Estimated by a model fitted to DFT

| crystal | functional | remark | work of separation [J/m²] |
|---|---|---|---|
| cubic SrO(100)/hexagonal Na3As(0001) junction | estimated r²SCAN+rVV10 | - | 0.5 |
| cubic ZrMo2(110)/orthorhombic Ca3SiO(001) junction | estimated r²SCAN+rVV10 | this method failed a lab check: work of separation | 1.7 |
| orthorhombic Ga(100)/hexagonal Ru(10-10) junction | estimated r²SCAN+rVV10 | - | 3.7 |
| orthorhombic Ag3Sn(100)/cubic AlP(110) junction | estimated r²SCAN+rVV10 | this method failed a lab check: work of separation | 0.9 |
| rhombohedral Sr3P2O8(0001)/rhombohedral MgB9N(0001) junction | estimated r²SCAN+rVV10 | - | 1 |
| tetragonal ZrSiSe(001)/cubic SrO(100) junction | estimated r²SCAN+rVV10 | this method failed a lab check: work of separation | 0.6 |
| tetragonal Pd4S(110)/orthorhombic PdGe(101) junction | estimated r²SCAN+rVV10 | - | 3.6 |
| Pnma Cs2S(100) on P21/m ZrS3(001) | estimated r²SCAN+rVV10 | - | 0.4 |